formula & symmetry & case & method & remark & result \\
\hline
amorphous In21Te79 & - & - & ML-DFT-r2SCAN & a learned potential made the glass & static relative permittivity 32 \\
CaxPb1−xZrO3 (x = 0.5)/BaxSr1−xHfO3 (x = 0.5) heterostructure on Ba0.5Pb0.5HfO3(001) & - & - & an ML model of a dielectric-dependent hybrid + SOC & this method failed a lab check & ΔEv (Ca0.5Pb0.5ZrO3 relative to Ba0.5Sr0.5HfO3) 1.3 eV \\
ScGe/AlN (000-1) interface & - & - & ML-DFT-r2SCAN & - & specific interfacial energy 1.8 J/m² \\
(113)-oriented tetragonal Al1 Rh5 Ta1 surface & P4/mmm & - & ML-DFT-r2SCAN & - & vacuum work function 4.8 eV \\
Cu3Au (111)/ML PtTe2 junction & - & - & ML-r2SCAN+rVV10 with HSE06 band edges & this method failed a lab check & electron Schottky barrier 0.8 eV \\
Al-terminated 211 MAX-structured Ti2AlN (0001) covered by Sn (100) & - & - & ML-r2SCAN+rVV10 & this method failed a lab check & reversible work per unit area to separate the interface into two free surfaces 1.5 J/m² \\
HoTaO4 & C2/c & La on Ho's site, in the growth that favours it most & ML-r2SCAN with HSE06 band edges & further charges may be stable & E_form (EF at midgap) 0.4 eV \\
In (001)/ML ZrSe2 junction & - & - & ML-r2SCAN+rVV10 & - & unrelaxed W_sep 0.5 J/m² \\
amorphous Ge30Se41Ti29 & - & - & ML-r2SCAN with HSE06's shift & a learned potential made the glass; this method failed a lab check & predicted Tauc band gap 1.5 eV \\
RhPb/GaN (10-10) interface & - & - & ML-r2SCAN with HSE06 band edges & this method failed a lab check & electron Schottky barrier 1.5 eV \\
cubic Ce1 Co12 Ga4 & Im-3 & - & ML-DFT-r2SCAN & - & bulk modulus B0 157 GPa \\
rhombohedral Cu1 Ga2 Hf1 K1 & R32 & - & ML-DFT-r2SCAN & - & bulk modulus B0 41 GPa \\
triclinic ordered Zn0.5Cd0.5Fe5As3P3O24 & P-1 & - & ML-r2SCAN+U & - & E_form -1.9 eV atom⁻¹ \\
orthorhombic Ag4 Se4 Sn1 & Cmcm & - & ML-DFT-HSE06 & - & predicted band gap 0.5 eV \\
ZrBa on amorphous HfO2 & - & - & ML-DFT-r2SCAN & a learned potential made the glass; this method failed a lab check & effective gate work function φm,eff 3.3 eV \\
monolayer ZrSe2 on As(0001) & - & - & ML-r2SCAN+rVV10 & - & unrelaxed W_sep 0.3 J/m² \\